Surrogate-model predictions for materials that may not exist.

| Crystal | Space group | System | Theory | Remark | Result |
|---|---|---|---|---|---|
| P63/mmc Hf(10-10) on R-3m B(11-20) | - | - | ML-r2SCAN+rVV10 with HSE06 band edges | this method failed a lab check | electron barrier 1.43 eV |
| a-Si0.7B0.3OxNy (N/(N+O) = 0.07) | - | - | ML-r2SCAN+rVV10 | a learned potential made the glass | Young's modulus 57 GPa |
| NaScO2(0001)/GaS(0001) heterojunction | - | - | ML-r2SCAN+rVV10 with HSE06 band edges | - | valence offset (film less substrate) 1.35 eV |
| largely disordered Ta3Ca–a-Al2O3 interface | - | - | ML-r2SCAN | a learned potential made the glass | unrelaxed work of separation 3.99 J/m² |
| VCoSi on Si(001) | - | - | ML-r2SCAN | - | interface energy 1.66 J/m² |
| a-Ta0.43Lu0.3Hf0.27O2.065 | - | - | ML-r2SCAN+rVV10 | a learned potential made the glass | density 8.74 g/cm³ |
| Cs2GeS4 | C2/m | - | ML-r2SCAN | - | mean lattice thermal conductivity with one isotope of each element at 300 K by the Boltzmann equation in r2SCAN 0.66 W/(m K) |
| MgAu14In | Amm2 | - | ML-r2SCAN | - | plasma frequency 6.62 eV |
| Zn2SnO4(010) [spinel (110)]/SrNb2O6(010) heterojunction | - | - | ML-r2SCAN+rVV10 with HSE06 band edges | - | valence offset (film less substrate) 0.83 eV |
| AgGaS2(101) covered by NdGa2(10-11) | - | - | ML-r2SCAN+rVV10 with HSE06 band edges | this method failed a lab check; 4f levels left out | electron barrier 0.63 eV |
| Ca11Si12AsSe36 | P321 | - | ML-HSE06+D3 | - | formation energy -1.10 eV per atom |
| 1L-α-In2Se3 (tetrahedral In down) on an Ag(110) electrode | - | - | ML-r2SCAN+rVV10 | - | unrelaxed work of separation 0.60 J/m² |
| Ag2ZnGeS4 | I-4 | N on S's site | ML-r2SCAN with HSE06 band edges | further charges may be stable | transition level above valence band (0/-1) 0.67 eV |
| RbDyO2(10-14) covered by TiW(110) [bcc (110)] | - | - | ML-r2SCAN+rVV10 with HSE06 band edges | this method failed a lab check; 4f levels left out | electron barrier 0.84 eV |
| ScTiO3 | R-3 | O vacancy, in the growth that favours it most | ML-r2SCAN with HSE06 band edges | further charges may be stable | formation energy with Fermi level in mid gap 1.61 eV |
| MnVP2O7 | C2 | - | ML-HSE06 | - | predicted band gap 3.70 eV |
| SrMoO4(001)/Li2PdO2(001) heterojunction, lattice match 2 | - | - | ML-r2SCAN+rVV10 with HSE06 band edges | - | valence offset (film less substrate) -2.55 eV |
| ZrPo2O6 | Aea2 | - | ML-HSE06 | without LO-TO splitting | highest zone-center phonon frequency 769 cm⁻¹ |
| 1L-WSSe (Se side down) on a Zn(10-10) electrode | - | - | ML-r2SCAN+rVV10 | - | unrelaxed work of separation 0.40 J/m² |
| Hf2ZrO6 | Cc | - | ML-r2SCAN+rVV10, without spin-orbit coupling, over all directions | - | mean electron effective mass 2.9 electron masses |
| Al3Tl6Mo6HO26 | P-1 | - | ML-r2SCAN | without LO-TO splitting | highest zone-center phonon frequency 1587 cm⁻¹ |
| a-Sc2Mg2O5 on an AlGaAs2 substrate | - | - | ML-r2SCAN with hybrid band edges | a learned potential made the glass; this method failed a lab check | electron barrier 1.27 eV |
| 1L-PdS2 on a HfTe2 electrode | - | - | ML-r2SCAN+rVV10 | - | unrelaxed work of separation 0.26 J/m² |
| NiVP2O7 | P21 | - | ML-r2SCAN+U | without LO-TO splitting | highest zone-center phonon frequency 1191 cm⁻¹ |